- Pt(111) on ZrN(001) (rock salt structure): ML-r2SCAN+rVV10 (remark: this method failed a lab check) work of separation 3.94 J m⁻²
- Nb-ended Nb₂AlC (0001)/In (101) interface: ML-r2SCAN+rVV10 (remark: this method failed a lab check) work of separation 3.18 J m⁻²
- TiSi (210)/Sb (0001) interface: ML-r2SCAN+rVV10 (remark: this method failed a lab check) work of separation 0.86 J m⁻²
- Hf-ended HfB₂ (0001)/Pt (001) interface: ML-r2SCAN+rVV10 (remark: this method failed a lab check) work of separation 6.35 J m⁻²
- ZrN (110)/Cr (110) interface: ML-r2SCAN+rVV10 (remark: this method failed a lab check) work of separation 3.64 J m⁻²
- quartz-structured GeO₂ (0001)/CuAu (101) interface: ML-r2SCAN+rVV10 (remark: this method failed a lab check) work of separation 0.41 J m⁻²
- MgO (110)/Ba (110) interface: ML-r2SCAN+rVV10 (remark: this method failed a lab check) work of separation 1.46 J m⁻²
- PdSi (111)/Ca (111) interface: ML-r2SCAN+rVV10 (remark: this method failed a lab check) work of separation 2.46 J m⁻²
- Pb(111) on BaO-ended BaZrO3(001) (cubic perovskite structure): ML-r2SCAN+rVV10 (remark: this method failed a lab check) work of separation 0.48 J m⁻²
- YF₃ (001)/Zn (0001) interface: ML-r2SCAN+rVV10 (remark: this method failed a lab check) work of separation 0.44 J m⁻²
- BeAl₂O₄ (101)/La (001) interface: ML-r2SCAN+rVV10 (remark: this method failed a lab check) work of separation 1.80 J m⁻²
- LaPO₄ (001)/Al₃Sc (111) interface: ML-r2SCAN+rVV10 (remark: this method failed a lab check) work of separation 0.78 J m⁻²
- LiCl (110)/Al₃Sc (111) interface: ML-r2SCAN+rVV10 (remark: this method failed a lab check) work of separation 0.45 J m⁻²
- Mo-ended MoC (0001)/Co (0001) interface: ML-r2SCAN+rVV10 (remark: this method failed a lab check) work of separation 4.88 J m⁻²
- rutile-structured TiO₂ (110)/CoAl (110) interface: ML-r2SCAN+rVV10 (remark: this method failed a lab check) work of separation 1.44 J m⁻²
- NaF (110)/Cu (111) interface: ML-r2SCAN+rVV10 (remark: this method failed a lab check) work of separation 0.54 J m⁻²
- NaTaO₃ (010)/RuAl (110) interface: ML-r2SCAN+rVV10 (remark: this method failed a lab check) work of separation 0.69 J m⁻²
- Ti-ended Ti₂AlC (0001)/Pt₃Sn (111) interface: ML-r2SCAN+rVV10 (remark: this method failed a lab check) work of separation 5.15 J m⁻²
- ScN (001)/Pt (111) interface: ML-r2SCAN+rVV10 (remark: this method failed a lab check) work of separation 2.27 J m⁻²
- TiSi (001)/Ce (001) interface: ML-r2SCAN+rVV10 (remark: this method failed a lab check) work of separation 2.70 J m⁻²
- CaTiO₃ (001)/TiN (001) interface: ML-r2SCAN+rVV10 (remark: this method failed a lab check) work of separation 1.40 J m⁻²
- MoB (112)/Na (110) interface: ML-r2SCAN+rVV10 (remark: this method failed a lab check) work of separation 1.43 J m⁻²
- corundum-structured Al₂O₃ (01−12)/K (110) interface: ML-r2SCAN+rVV10 (remark: this method failed a lab check) work of separation 0.57 J m⁻²
- Nb-ended NbB₂ (0001)/Pd (001) interface: ML-r2SCAN+rVV10 (remark: this method failed a lab check) work of separation 5.57 J m⁻²
- CaO (001)/Cr (110) interface: ML-r2SCAN+rVV10 (remark: this method failed a lab check) work of separation 1.06 J m⁻²
- La₂O₃ (0001)/Mo (110) interface: ML-r2SCAN+rVV10 (remark: this method failed a lab check) work of separation 1.58 J m⁻²
- Rh(111) on Al-ended Ti2AlN(0001) (211 MAX structure): ML-r2SCAN+rVV10 (remark: this method failed a lab check) work of separation 5.07 J m⁻²
- ZnTiO₃ (0001)/Bi (0001) interface: ML-r2SCAN+rVV10 (remark: this method failed a lab check) work of separation 0.48 J m⁻²
- PbWO₄ (101)/Sb (0001) interface: ML-r2SCAN+rVV10 (remark: this method failed a lab check) work of separation 0.25 J m⁻²
- Y₂O₃ (110)/In (101) interface: ML-r2SCAN+rVV10 (remark: this method failed a lab check) work of separation 0.88 J m⁻²
- MoO₂ (010)/Pb (001) interface: ML-r2SCAN+rVV10 (remark: this method failed a lab check) work of separation 0.52 J m⁻²
- Si₂N₂O (010)/Ag (111) interface: ML-r2SCAN+rVV10 (remark: this method failed a lab check) work of separation 1.21 J m⁻²